Machine-learning estimates (not first-principles results)

ML-r2SCAN+U run on Mn5O15Tc2Zr3 in No. 60 finished: effective mass of electrons = 8.2 m_e
ML-r2SCAN+rVV10 run on BiLi2Rb in No. 59 finished: effective mass of electrons = 0.154 m_e
ML-HSE06 with spin-orbit coupling where it matters, over all directions run on SrCdGe2O6 in C2/c finished: effective mass of electrons = 0.36 m_e
ML-r2SCAN run on cesium tetrafluoroaluminate in No. 189 finished: effective mass of electrons = 0.49 m_e
ML-r2SCAN run on KSc(CO3)2 in C2/c finished: effective mass of electrons = 1.71 m_e
ML-r2SCAN+rVV10 run on B18CaH26N4O12 in No. 2 finished: effective mass of electrons = 4.8 m_e
ML-r2SCAN+rVV10 run on Al2MgSb4Si in No. 82 finished: effective mass of electrons = 0.35 m_e
ML-r2SCAN run on Bi6ZnNb3O18 in P1 finished: effective mass of electrons = 5.1 m_e
ML-r2SCAN run on Ba2CaF8Sr in No. 24 finished: effective mass of electrons = 0.57 m_e
ML-r2SCAN+U run on CaCr2O9P2 in No. 62 finished: effective mass of electrons = 6.2 m_e
ML-r2SCAN+rVV10 run on Cd3Gd4Se8Te4Y2 in No. 62 finished: effective mass of electrons = 1.23 m_e
ML-r2SCAN+U run on Ni3HfO5 in Cmcm finished: effective mass of electrons = 2.9 m_e
ML-r2SCAN+U run on MgO10Te2V2 in No. 6 finished: effective mass of electrons = 5.1 m_e
ML-r2SCAN+rVV10 run on At6VZr in No. 162 finished: effective mass of electrons = 1.67 m_e
ML-r2SCAN run on Ba5Ga2O8 in No. 139 finished: effective mass of electrons = 0.52 m_e
ML-r2SCAN run on MnSc2Se4 in No. 12 finished: effective mass of electrons = 0.76 m_e
ML-r2SCAN run on Ni3Se8Ta2 in No. 55 finished: effective mass of electrons = 0.65 m_e
ML-r2SCAN+U run on BaO11Ti6 in No. 36 finished: effective mass of electrons = 6.4 m_e
ML-r2SCAN run on CsF7Gd2 in No. 65 finished: effective mass of electrons = 18.9 m_e
ML-r2SCAN run on In7RhGeO8 in R-3 finished: effective mass of electrons = 0.210 m_e
ML-r2SCAN run on AcFrO4 in No. 123 finished: effective mass of electrons = 0.64 m_e
ML-r2SCAN run on PbS4Sc2 in No. 62 finished: effective mass of electrons = 1.05 m_e
ML-r2SCAN run on F6Fr2NaSc in No. 225 finished: effective mass of electrons = 12.8 m_e
ML-HSE06 with spin-orbit coupling where it matters, over all directions run on Fe2InN3 in No. 36 finished: effective mass of electrons = 1.28 m_e